Estimates, from a fitted model

For each compound: ML-estimated bulk modulus [GPa]; ML-estimated coefficient of thermal conductivity [W/(m K)]; ML-estimated volume per atom [Å³]; ML-estimated formation enthalpy per atom [eV/atom]
Ti6Co7Si16 167 11.3 13.16 -0.58
Li0.2Na0.8AlSi2O6 134 4.99 10.06 -3.15
Mn9P8Cl10O16 39.1 2.72 17.29 -1.89
CaIF (space group P4/nmm, tetragonal) 24.2 2.31 24.8 -3.03
Pd0.7Fe0.3F2 86 4.40 13.19 -1.86
LiMgO2 103 9.8 8.97 -2.40
Er2W2O7 176 3.66 12.22 -2.91
NiC6 (space group P6_3/mmc, hexagonal) 155 47.9 8.67 0.26
PbBiO2N 83 1.99 15.67 -0.72
Ba3FePbO6 99 1.35 16.60 -2.33
Nb3In0.539Te3.25S0.75 79 1.26 23.6 -0.66
TaMo2 256 71 16.57 -0.10
cesium ozonide 15.9 0.85 21.4 -0.68
Cs2SBr6 13.5 0.56 33.8 -1.01
F11Nb7S5 75 5.3 14.67 -2.39
Sr4Pr3Mn2Br3O11 80 1.95 16.79 -2.97